Output of a DFT surrogate (not first-principles results)

[ML-DFT (r2SCAN)] AgTaTeO6 (space group P-31c, trigonal), at 300 K: isotopically pure lattice thermal conductivity = 2.16 W/(m K)
[ML-DFT (r2SCAN)] NaBe2Ga4Si4As11 (space group I-42m, tetragonal), temperature: 300: mean lattice thermal conductivity with one isotope of each element at 300 K by the Boltzmann equation in r2SCAN = 8.6 W/(m K)
[ML-DFT (r2SCAN)] LaZnSiO4·H2O (space group Cc, monoclinic): mean lattice thermal conductivity with one isotope of each element at 300 K by the Boltzmann equation in r2SCAN = 2.50 W/(m K)
[ML-r2SCAN+rVV10] Mg2Cd3TeS4 (space group Pmm2), at 300 K: isotopically pure lattice thermal conductivity = 4.0 W/(m K)
[ML-DFT (r2SCAN)] Sr4LuZrRuO10 (space group P1, triclinic), at 300 K: isotopically pure lattice thermal conductivity = 2.47 W/(m K)
[ML-r2SCAN+rVV10] C4H6HgN8S2 (space group P2_1/c, monoclinic), at 300 K: isotopically pure lattice thermal conductivity = 0.93 W/(m K)
[ML-DFT (r2SCAN)] Al2OSe2 (space group Pnma, orthorhombic), temperature: 300: mean lattice thermal conductivity with one isotope of each element at 300 K by the Boltzmann equation in r2SCAN = 8.0 W/(m K)
[ML-DFT (r2SCAN)] Ga3BiSe7 (space group Cmcm, orthorhombic), at 300 K: isotopically pure lattice thermal conductivity = 1.38 W/(m K)
[ML-r2SCAN+rVV10] Na2SnSi2O7 (space group P21/c), at 300 K: isotopically pure lattice thermal conductivity = 2.66 W/(m K)
[ML-r2SCAN+rVV10] BaCe2Si2S8 (space group Cc, monoclinic), temperature: 300: mean lattice thermal conductivity with one isotope of each element at 300 K by the Boltzmann equation in r2SCAN = 0.86 W/(m K)
[ML-DFT (r2SCAN)] Y2Zr2O5S2 (space group I4/mmm, tetragonal), at 300 K: isotopically pure lattice thermal conductivity = 8.2 W/(m K)
[ML-DFT (r2SCAN)] Al4Si3O12 (space group I222), at 300 K: isotopically pure lattice thermal conductivity = 20.5 W/(m K)
[ML-r2SCAN+rVV10] NaSrSb (space group F-43m, cubic), at 300 K: isotopically pure lattice thermal conductivity = 4.0 W/(m K)
[ML-r2SCAN+rVV10] ZnLu2S4 (space group Fd-3m, cubic): mean lattice thermal conductivity with one isotope of each element at 300 K by the Boltzmann equation in r2SCAN = 7.4 W/(m K)
[ML-DFT (r2SCAN)] Cu2ZnIn2Se5 (space group Cm, monoclinic): mean lattice thermal conductivity with one isotope of each element at 300 K by the Boltzmann equation in r2SCAN = 6.2 W/(m K)
[ML-DFT (r2SCAN)] Li2BaS2 (space group P-3m1, trigonal), at 300 K: isotopically pure lattice thermal conductivity = 4.0 W/(m K)
[ML-r2SCAN+rVV10] K8Zn9As4S19 (space group Cmmm): mean lattice thermal conductivity with one isotope of each element at 300 K by the Boltzmann equation in r2SCAN = 0.66 W/(m K)
[ML-DFT (r2SCAN)] YMoN3 (space group Ama2, orthorhombic), at 300 K: isotopically pure lattice thermal conductivity = 5.5 W/(m K)
[ML-r2SCAN+U] PbO(SeO4) (space group C2, monoclinic), at 300 K: isotopically pure lattice thermal conductivity = 1.59 W/(m K)
[ML-DFT (r2SCAN)] ScHfC2N5 (space group Cmcm): mean lattice thermal conductivity with one isotope of each element at 300 K by the Boltzmann equation in r2SCAN = 5.6 W/(m K)
[ML-r2SCAN+rVV10] TiW2O8 (space group C2/m, monoclinic), at 300 K: isotopically pure lattice thermal conductivity = 4.1 W/(m K)
[ML-DFT (r2SCAN)] KAl3Ge2O9 (space group P6_3/mmc, hexagonal): mean lattice thermal conductivity with one isotope of each element at 300 K by the Boltzmann equation in r2SCAN = 7.5 W/(m K)
[ML-DFT (r2SCAN)] ZnGa2SiN4 (space group I-42m, tetragonal): mean lattice thermal conductivity with one isotope of each element at 300 K by the Boltzmann equation in r2SCAN = 85 W/(m K)
[ML-r2SCAN+rVV10] K2VSbSe2S3 (space group Pm), temperature: 300: mean lattice thermal conductivity with one isotope of each element at 300 K by the Boltzmann equation in r2SCAN = 0.37 W/(m K)